amorphous In47Co38Sn15 oxide was studied in ML-r2SCAN (remark: a learned potential made the glass), where its static dielectric constant ε$_{0}$ equals 15.
amorphous In44Zn38Sn18 oxide was studied in ML-r2SCAN (remark: a learned potential made the glass), where its static dielectric constant ε$_{0}$ equals 15.
non-crystalline Te–Hf–Ti–O (15 at.% Te, 14.3 at.% Hf, 4 at.% Ti and 66.7 at.% O) was studied in ML-r2SCAN (remark: a learned potential made the glass), where its static dielectric constant ε$_{0}$ equals 18.
Within ML-r2SCAN, amorphous Bi68Ta32 oxide (remark: a learned potential made the glass) is found to have a static dielectric constant ε$_{0}$ of 27.
amorphous B38Si30Al25La7 oxynitride with 48% N was studied in ML-r2SCAN (remark: a learned potential made the glass), where its static dielectric constant ε$_{0}$ equals 8.
Within ML-r2SCAN, non-crystalline GeSeS (atomic ratio Ge:Se:S = 9:36:55) (remark: a learned potential made the glass) is found to have a static dielectric constant ε$_{0}$ of 5.8.
Within ML-r2SCAN, non-crystalline CoSi (atomic ratio Co:Si = 13:87, 2.395 g/cc) (remark: a learned potential made the glass) is found to have a static dielectric constant ε$_{0}$ of 19.
Within ML-r2SCAN, non-crystalline Al–Mg–O (35.1 at.% Al, 6.2 at.% Mg and 58.8 at.% O) (remark: a learned potential made the glass) is found to have a static dielectric constant ε$_{0}$ of 9.
amorphous Mg40Al34Hf26 oxide was studied in ML-r2SCAN (remark: a learned potential made the glass), where its static dielectric constant ε$_{0}$ equals 12.
Within ML-r2SCAN, non-crystalline AsTeSe (atomic ratio As:Te:Se = 20:9:71) (remark: a learned potential made the glass) is found to have a static dielectric constant ε$_{0}$ of 12.
non-crystalline Si–Y–O–N (30.9 at.% Si, 5.5 at.% Y, 50.9 at.% O and 12.7 at.% N) was studied in ML-r2SCAN (remark: a learned potential made the glass), where its static dielectric constant ε$_{0}$ equals 6.7.
Within ML-r2SCAN, non-crystalline Nb–Te–O (21.7 at.% Nb, 8 at.% Te and 70.3 at.% O) (remark: a learned potential made the glass) is found to have a static dielectric constant ε$_{0}$ of 26.
Within ML-r2SCAN, non-crystalline ZrSiC (atomic ratio Zr:Si:C = 41:13:46, 2.527 g/cc) (remark: a learned potential made the glass) is found to have a static dielectric constant ε$_{0}$ of 17.
Within ML-r2SCAN, amorphous Si61Ba24Sr10Mo5 oxide (remark: a learned potential made the glass) is found to have a static dielectric constant ε$_{0}$ of 8.
amorphous Si53B47 oxynitride with 50% N was studied in ML-r2SCAN (remark: a learned potential made the glass), where its static dielectric constant ε$_{0}$ equals 5.1.
non-crystalline Pb–Zn–O (30.5 at.% Pb, 19.5 at.% Zn and 50 at.% O) was studied in ML-r2SCAN (remark: a learned potential made the glass), where its static dielectric constant ε$_{0}$ equals 18.
Within ML-r2SCAN, amorphous Zr40Y24Mg23N13 oxide (remark: a learned potential made the glass) is found to have a static dielectric constant ε$_{0}$ of 19.
Within ML-r2SCAN, non-crystalline Ta–Ti–Si–O (18.2 at.% Ta, 10.6 at.% Ti, 1.5 at.% Si and 69.7 at.% O) (remark: a learned potential made the glass) is found to have a static dielectric constant ε$_{0}$ of 20.
non-crystalline Nb–Zr–O (26.6 at.% Nb, 2.3 at.% Zr and 71.1 at.% O) was studied in ML-r2SCAN (remark: a learned potential made the glass), where its static dielectric constant ε$_{0}$ equals 24.
non-crystalline Zn–Sn–Si–O (35.7 at.% Zn, 6.3 at.% Sn, 3.2 at.% Si and 54.8 at.% O) was studied in ML-r2SCAN (remark: a learned potential made the glass), where its static dielectric constant ε$_{0}$ equals 13.
Within ML-r2SCAN, non-crystalline Si–Hf–Ge–O (18.7 at.% Si, 11 at.% Hf, 3.7 at.% Ge and 66.7 at.% O) (remark: a learned potential made the glass) is found to have a static dielectric constant ε$_{0}$ of 7.1.
amorphous In28Pb25Sn25Ti22 oxide was studied in ML-r2SCAN (remark: a learned potential made the glass), where its static dielectric constant ε$_{0}$ equals 20.
Within ML-r2SCAN, amorphous Sb39As8S41Si12 (remark: a learned potential made the glass) is found to have a static dielectric constant ε$_{0}$ of 17.
Within ML-r2SCAN, amorphous Sn63Zn14In12Si11 oxide (remark: a learned potential made the glass) is found to have a static dielectric constant ε$_{0}$ of 14.